# Output of a DFT surrogate for possibly hypothetical materials

- CrCoTe6 (space group R-3), Cr–Te antisite pair, charge: 0: ML-r2SCAN+rVV10 site-exchange energy for two neighboring atoms 2.65 eV
- PtAg3Ba6 (space group P21/m), Ag–Pt antisite pair, charge: 0: ML-r²SCAN site-exchange energy for two neighboring atoms 0.01 eV
- Hf5Ti3N5 (space group C2/m), Hf and N on each other's sites, charge: 0: ML-r²SCAN site-exchange energy for two neighboring atoms 7.60 eV
- Pt2Mo (space group P4/mmm), Pt–Mo antisite pair, charge: 0: ML-r²SCAN site-exchange energy for two neighboring atoms 1.59 eV
- Rh2BaB2 (space group P21/c), Rh–B antisite pair, charge: 0: ML-r²SCAN site-exchange energy for two neighboring atoms 2.85 eV
- O5Tl2 (space group P42/nmc), O–Tl antisite pair, charge: 0: ML-r²SCAN site-exchange energy for two neighboring atoms 2.73 eV
- ordered MnCrFeSn0.4Ge0.6 (space group P1), Ge–Cr antisite pair, charge: 0: ML-r²SCAN site-exchange energy for two neighboring atoms 0.30 eV
- InSrGe (space group C2/m), In–Ge antisite pair, charge: 0: ML-r²SCAN site-exchange energy for two neighboring atoms 0.53 eV
- Pt2ErSi2 (space group I4/mmm), Pt–Si antisite pair, charge: 0: ML-r²SCAN site-exchange energy for two neighboring atoms 1.92 eV
- Ca2MnCrTe6 (space group P-1), Cr and Mn on each other's sites, charge: 0: ML-r2SCAN+U site-exchange energy for two neighboring atoms -0.05 eV
- ordered Na0.25Li0.75PrS2 (space group R-3m), Li–Pr antisite pair, charge: 0: ML-r²SCAN site-exchange energy for two neighboring atoms 0.70 eV
- UReB4 (space group Pbam), B and Re on each other's sites, charge: 0: ML-r²SCAN site-exchange energy for two neighboring atoms 4.28 eV
- BaSiO3 (space group C2), Si–Ba antisite pair, charge: 0: ML-r²SCAN site-exchange energy for two neighboring atoms 6.52 eV
- Ti5Tc4Au (space group P4/mmm), Au and Tc on each other's sites, charge: 0: ML-r²SCAN site-exchange energy for two neighboring atoms 0.31 eV
- alpha-V2Cu2O7, Cu–V antisite pair, charge: 0: ML-r²SCAN site-exchange energy for two neighboring atoms 2.51 eV
- Y5Ir2Sn (space group I4/mcm), Ir and Y on each other's sites, charge: 0: ML-r²SCAN site-exchange energy for two neighboring atoms 3.51 eV